Estimates, from a fitted model

ML-estimated bandgap [eV]:
NdTlP2O8 is 3.75
Tl2S0.02Se0.98 is 0.49
GaNdSeSO is 2.31
Na2Cd3S4 is 2.71
Se3Bi0.8Sb0.2 is 0.94
KEuCl3 is 3.09
ScAg(AsSe3)2 is 1.14
MgCr1.24Rh0.76O4 (Fd-3m) is 2.31
La5ITe7 is 1.21
ZnNiMo3O8 (P63mc) is 1.56
CaReO3 is 1.12
Ca3Pt2F14 is 3.55
CsAuI2.85Br0.15 is 1.05
K3SeBr (Pm-3m) is 3.07
Al2CuSe4 is 1.75
Ag2MnGeTe4 is 0.73